Output of a DFT surrogate for possibly hypothetical materials.

With ML-r²SCAN, we obtain for hexagonal Ag2CrGa3 (P63/mmc, hexagonal) a resistivity times mean free path along worst axis of 26.5 ×10⁻¹⁶ Ω m². With ML-r²SCAN, we obtain for rhombohedral FePt2Ge4 (R-3m, rhombohedral) a resistivity times mean free path along worst axis of 35.5 ×10⁻¹⁶ Ω m². Calculations on tetragonal Ba6TiNiP6Pt4 (P4/nbm, tetragonal) with ML-r²SCAN yield a resistivity times mean free path along worst axis of 272 ×10⁻¹⁶ Ω m². Calculations on hexagonal Hf4GaBC2 (P-6m2, hexagonal) with ML-r²SCAN yield a resistivity times mean free path along worst axis of 70 ×10⁻¹⁶ Ω m². Calculations on tetragonal MnGa2Ge (P42/mnm, tetragonal) with ML-r²SCAN yield a resistivity times mean free path along worst axis of 47.2 ×10⁻¹⁶ Ω m². Calculations on triclinic Pd8NbSe2 (P1, triclinic) with ML-r²SCAN yield a resistivity times mean free path along worst axis of 41.2 ×10⁻¹⁶ Ω m². With ML-r²SCAN, we obtain for orthorhombic BaNbSi2 (Cmcm, orthorhombic) a resistivity times mean free path along worst axis of 62 ×10⁻¹⁶ Ω m². Calculations on La2Y4Zn2Ni9Au6 (C2/m) with ML-r²SCAN yield a resistivity times mean free path along worst axis of 26.6 ×10⁻¹⁶ Ω m². Calculations on tetragonal Ti12Bi2Sb3 (P41212, tetragonal) with ML-r²SCAN yield a resistivity times mean free path along worst axis of 44.3 ×10⁻¹⁶ Ω m². With ML-r²SCAN, we obtain for orthorhombic BaRhSn4 (Pmma, orthorhombic) a resistivity times mean free path along worst axis of 33.7 ×10⁻¹⁶ Ω m². Calculations on orthorhombic Nb2VCr2B8Mo2Pd (Amm2, orthorhombic) with ML-r²SCAN yield a resistivity times mean free path along worst axis of 30.9 ×10⁻¹⁶ Ω m². With ML-r2SCAN+U, we obtain for NiPtPO6 (P42nm) a resistivity times mean free path along worst axis of 153 ×10⁻¹⁶ Ω m². With ML-r²SCAN, we obtain for MnIr2 (P63/mmc) a resistivity times mean free path along worst axis of 20.7 ×10⁻¹⁶ Ω m². With ML-r2SCAN+U, we obtain for monoclinic Sr2CoScO6 (C2/m, monoclinic) a resistivity times mean free path along worst axis of 43.4 ×10⁻¹⁶ Ω m². Calculations on Ba2La2ZnPtRhAu (Cmmm) with ML-r²SCAN yield a resistivity times mean free path along worst axis of 36.6 ×10⁻¹⁶ Ω m². With ML-r²SCAN, we obtain for CaMg6Zn2 (P4/mmm) a resistivity times mean free path along worst axis of 12.3 ×10⁻¹⁶ Ω m².